Rough figures, taken from calculations and perturbed at random.

System: a N-for-O substitution (N_O) in anatase TiO2; functional: approximate HSE; metastable transition level above valence band (+3/+2): 2.07 eV.
Evaluating the transition level above valence band (+1/0) for a Si-for-Hf substitution next to a Si-for-Hf substitution (Si_Hf–Si_Hf) in ferroelectric orthorhombic HfO2 with approximate HSE gives about 1.23 eV.
The value we adopt for the approximate r²SCAN+rVV10 work of separation of Al(111)/PdTe2(0001) is about 0.73 J/m².
Approximate r²SCAN puts the lowest energy found relative to the nearest pair (charge -3, 3.84 Å apart) for C on O's site next to Lu on Hf's site in monoclinic HfO2 (P21/c) at about -0.4 eV.
For B in place of Ge or Si at the interface of Si0.5Ge0.5 on Si(001) (1.69×10¹⁴ per cm²) (remark: the alloy is an ordered stand-in), the segregation energy (from the interior of Si0.5Ge0.5) expected from approximate HSE is about 0.0 eV.
In this work, the metastable transition level above valence band (-1/-2) for a Si-for-Hf substitution next to a S-for-O substitution (Si_Hf–S_O) in baddeleyite-type HfO2 (remark: some electrons of S_O–Si_Hf(-2) may be the host's own; a level of S_O–Si_Hf may be missing) at the approximate r²SCAN level is about 4.29 eV.
In approximate r²SCAN, the segregation energy per defect associated with a Σ7 twist (0001) grain boundary in Ru with S for its roomy atom is -1.76 eV.
For a system consisting of an arsenic–aluminum divacancy (V_As–V_Al) in zinc-blende AlAs (F-43m) (remark: v_Al can rearrange into a lower defect), the approximate r²SCAN binding energy (positive if they attract) (v_Al(0) + v_As(+2) → v_Al–v_As(+2)) is about 2.1 eV.
Within approximate r²SCAN+rVV10 with HSE06 band edges, the electron barrier for the YIr2(110)/GeSe(001) interface (remark: this method failed a lab check: a barrier's change between two metals on one substrate) comes to about 1.19 eV.
This section concerns a Cu2ZnSnSe4(100)/InGaAs2(001) [zincblende (100)] junction, whose valence offset (film less substrate) in approximate r²SCAN+rVV10 with HSE06 band edges is about -0.63 eV.
Approximate r²SCAN (VASP, relaxed, spin orbit: False) shift of the electron barrier for In substituting for Si in plane 3 (site 2, 4 Si neighbors) at the a-Ti0.50Si0.50/Si interface, sample 9: about 0.2 eV.
We report the approximate r²SCAN+rVV10 with HSE06 band edges conduction offset (film less substrate) for a CaF2(111)/ScN(100) junction as about 2.52 eV.
Approximate HSE puts the binding energy (positive if they attract) (between neutral defects) for P on Si's site next to P on Si's site in ZrSiO4 (I41/amd) at 1.14 eV.
